# Values estimated by a neural network for materials that may not exist

Crystal	Symmetry	System	Method	Remark	Result
orthorhombic PdP$_2$O$_6$	Pmna	-	ML-r²SCAN+rVV10	-	electron effective mass 7.9 electron masses
GaAs–ZnS$_{0.125}$Se$_{0.8125}$Te$_{0.0625}$ heterointerface on Al$_{0.75}$Ga$_{0.25}$P(001)	-	-	ML-HSE06+SOC	this method failed a lab check	electron barrier from the first layer into the second -0.04 eV
melt-quenched amorphous Ge$_{65}$Si$_5$Sn$_5$Te$_{25}$	-	-	ML-r²SCAN+rVV10	a learned potential made the glass	density 5.35 g/cm³
hexagonal FeBa$_3$P$_3$	P6$_3$/m	(10-10) surface plane, from the bulk band edges	ML-HSE06	-	ionization energy 2.58 eV